Estimates, from a fitted model

# ML-estimated elastic constant C11 [gigapascals]; ML-estimated Debye temperature [K]
CsRbCl2 is 36.9, 165
Cr0.99Fe0.01O is 251, 527
Ag2SeBr6 [Fm-3m, #225] is 28.6, 137
Nb0.55Mo0.45 [Im-3m, #229] is 360, 359
Mn0.04Ag0.96 is 120, 220
CrAl is 202, 543
YGeRh [P-62m, #189] is 201, 344
potassium hexabromohafnate (K2HfBr6) is 24.1, 137
CeP6 is 127, 344
RbCuF3 is 72, 303
VMoP is 391, 530
Fe0.08Pd0.92 is 236, 281
S2TlY is 85, 228
K8Tl10Ca is 26.6, 125
barium bromide chloride (BaBrCl) [P4/nmm, #129] is 54, 198
RbAgSO4 is 56, 234
Pd1.75Co0.25 is 227, 297
Cs2NaCoCl5 is 31.5, 178
Ta3PtAl2C is 391, 359
K2Nb is 18.8, 128
KCsCl2 is 37.9, 176
Zn0.74Co0.18Mg0.08Ga1.8Al0.2O4 is 259, 557
Ta0.02Ti0.98 [P6/mmm, #191] is 178, 418
YMg0.3Al0.7 is 90, 314